At the ML-r2SCAN and r2SCAN+rVV10 level, Rb2TeCl6 (space group P21/c) shows an electronic permittivity of 3.23.
According to ML-r2SCAN+U and HSE06, hexagonal RaCaCrF₇ (space group P-62c) has an electronic permittivity of 2.34.
According to ML-DFT-r2SCAN, hexagonal Ba₂CdWO₆ (space group P6₃) has an electronic permittivity by r2SCAN of 4.38.
At the ML-DFT-r2SCAN level, tetragonal AuAl₅Te₈ (space group P-42m) shows an electronic permittivity by r2SCAN of 7.95.
At the ML-DFT-r2SCAN level, LuGaTa2O8 (space group P-1) shows an electronic permittivity of 4.57.
According to ML-DFT-HSE06, orthorhombic Bi₃O₄Br (space group Pccm) has an electronic permittivity of 5.06.
At the ML-DFT-r2SCAN level, MgMoO4·H2O (space group P-1) shows an electronic permittivity of 2.82.
According to ML-DFT-HSE06, orthorhombic Ca₂InAsS₅ (space group Cmc2₁) has an electronic permittivity of 7.21.
According to ML-r2SCAN and HSE06, monoclinic Cu₂ZrF₈ (space group C2/m) has an electronic permittivity of 2.36.
According to ML-r2SCAN and r2SCAN+rVV10, triclinic C₉H₁₂BrNO₃S (space group P-1) has an electronic permittivity of 2.74.
At the ML-DFT-HSE06 level, monoclinic C₈H₉F₂N₃O₄ (space group P2₁) shows an electronic permittivity of 2.49.
At the ML-DFT-HSE06 level, perovskite HoVO₃ shows an electronic permittivity of 4.68.